Values estimated by a neural network (not simulated directly):

| Formula | Space group | Functional | Refractive index at 589 nm (E ⊥ c) |
|---|---|---|---|
| Fr2MgF5 | P4/mmm | ML-r²SCAN shifted to the HSE06 gap | 1.58 |
| rhombohedral AgRb₃Se₂ | R3̄c, rhombohedral | ML-r²SCAN+rVV10 shifted to the HSE06 gap | 1.88 |
| rhombohedral cesium hexachlorotellurate(IV) (Cs₂TeCl₆) | R3̄, rhombohedral | ML-r²SCAN+rVV10 shifted to the HSE06 gap | 2.08 |
| KLiCoBr4 | I-4 | ML-r²SCAN+U+rVV10 shifted to the HSE06 gap | 1.74 |
| rhombohedral Y₂SeS₂ | R3̄m, rhombohedral | ML-r²SCAN shifted to the HSE06 gap with spin–orbit coupling | 2.53 |
| rhombohedral ThCu₂Cl₆ | R3̄, rhombohedral | ML-r²SCAN+rVV10 shifted to the HSE06 gap | 2.02 |
| tetragonal ZnKPO | P4/nmm, tetragonal | ML-r²SCAN shifted to the HSE06 gap | 2.50 |
| rhombohedral CaGe₂I₆ | R3̄m, rhombohedral | ML-r²SCAN+rVV10 shifted to the HSE06 gap | 2.84 |
| rhombohedral SbMoF₆ | R3̄, rhombohedral | ML-r²SCAN+U shifted to the HSE06 gap | 1.77 |
| BeZrN2 | I41/amd | ML-r²SCAN shifted to the HSE06 gap | 2.97 |
| tetragonal Al₅AuS₈ | P4̄2m, tetragonal | ML-r²SCAN+rVV10 shifted to the HSE06 gap | 2.37 |
| ThCuH6 | P-6 | ML-r²SCAN shifted to the HSE06 gap | 2.90 |
| trigonal RhNaK₂H₆ | P3̄m1, trigonal | ML-r²SCAN shifted to the HSE06 gap | 1.73 |
| Na2Te | P4/nmm | ML-r²SCAN+rVV10 shifted to the HSE06 gap | 2.26 |
| LaAlTeO6 | P-31c | ML-r²SCAN shifted to the HSE06 gap | 1.85 |
| tetragonal NaBSe₂ | I4̄2d, tetragonal | ML-r²SCAN shifted to the HSE06 gap | 2.53 |
| rhombohedral FeLa₂MnO₆ | R3̄, rhombohedral | ML-r²SCAN+U shifted to the HSE06 gap | 2.71 |
| tetragonal Bi₆Al₁₄Sr₃As₂O₄₄ | I4/m, tetragonal | ML-r²SCAN shifted to the HSE06 gap | 2.00 |
| tetragonal WNa₂F₆ | I4/mmm, tetragonal | ML-r²SCAN+U shifted to the HSE06 gap | 1.53 |
| tetragonal CaRb₂H₄ | I4/mmm, tetragonal | ML-r²SCAN shifted to the HSE06 gap | 1.69 |
| rhombohedral Ti₂LaKO₆ | R3, rhombohedral | ML-r²SCAN shifted to the HSE06 gap | 2.29 |
| trigonal Be₂CaAs₂ | P3̄m1, trigonal | ML-r²SCAN shifted to the HSE06 gap | 3.37 |
| tetragonal Fe₂Tl₁₀Sb₄S₁₃ | I4̄2m, tetragonal | ML-r²SCAN shifted to the HSE06 gap | 3.51 |
| NaMgCe2(CO3)4F | P63/mmc | ML-r²SCAN+U shifted to the HSE06 gap | 1.70 |
| tetragonal Cu₂GdLiF₈ | I422, tetragonal | ML-r²SCAN shifted to the HSE06 gap | 1.52 |
| trigonal AlFeTlH₆ | P312, trigonal | ML-r²SCAN shifted to the HSE06 gap | 2.40 |
| rhombohedral BiSc₃Gd₂H₂S₈ | R3̄, rhombohedral | ML-r²SCAN+rVV10 shifted to the HSE06 gap | 2.95 |
| tetragonal MnCuTlS₂ | I4̄m2, tetragonal | ML-r²SCAN shifted to the HSE06 gap | 3.19 |
| trigonal BiSrKBr₆ | P3̄1c, trigonal | ML-r²SCAN+rVV10 shifted to the HSE06 gap | 1.98 |
| tetragonal SbI₅ | P4/n, tetragonal | ML-r²SCAN+rVV10 shifted to the HSE06 gap | 3.08 |
| tetragonal Sr₂TeS | P4/mmm, tetragonal | ML-r²SCAN+rVV10 shifted to the HSE06 gap | 2.36 |
| rhombohedral CrY₃O₆ | R3̄, rhombohedral | ML-r²SCAN shifted to the HSE06 gap | 1.97 |